Predictions of a model fitted to DFT for materials that may not exist (not first-principles results).

formula & symmetry & system & functional & remark & result \\
\hline
SmNi3Ge3 & I4/mmm & (310) surface & ML-DFT-r2SCAN & - & surface energy 1.21 J/m² \\
N$_{15}$H$_{12}$Cl$_2$O$_2$ & P-1 & - & ML-r2SCAN+rVV10 & - & hole mass 13.8 m_e \\
Zr3TaMo4C8 & P-3m1 & (01-13) surface & ML-DFT-r2SCAN & - & work function 3.74 eV \\
Rh-Sn compound RhSn$_2$ & I4/mcm & (321) surface plane & ML-DFT-r2SCAN & - & surface energy 0.88 J/m² \\
(021)-oriented LaOSe surface & Cmce & from the bulk band edges & ML-DFT-HSE06 & - & ionization energy 4.07 eV \\
lithium lanthanum molybdenum sulfide (LiLa$_2$MoS$_6$) & P2$_1$/c & - & ML-r2SCAN, with HSE06's ε∞ & - & static dielectric constant 28.8 \\
crystalline Ti$_3$Ba on an a-Al$_2$O$_3$ substrate & - & - & ML-DFT-r2SCAN & a learned potential made the glass; this method failed a lab check & effective work function 3.14 eV \\
Pd3Pt & I4/mmm & (001) surface & ML-DFT-PBEsol & - & work function 5.11 eV \\